bilayer Fe3Pb2Te2 | ML-r²SCAN+rVV10 (remark: this method failed a lab check) | work of separation 0.409 J/m²
Mg7Cd2O9 (Immm) | ML-r²SCANh | static dielectric constant 13.0
Lu3Si5/GaN (000-1) stack | ML-r²SCAN | interface energy 0.00 J/m²
KCl (Cmcm) | ML-r²SCAN | electron effective mass 0.45 m_e
Na2MgV3F18 (Pnma) | ML-r²SCAN | electron effective mass 23.9 m_e
amorphous SiO2/HfO2 stack with an oxide layer whose cations are 50% gadolinium and 50% niobium | ML-r²SCAN (remark: a learned potential made the glass; this method failed a lab check; the HfO2 is largely crystalline) | threshold shift -0.208 V
amorphous Si30Ge8Te62 | ML-r²SCAN+rVV10 (remark: a learned potential made the glass) | density 4.43 g/cm³
Ti3PtC (Cmcm), (011) facet | ML-r²SCAN | work function 3.93 eV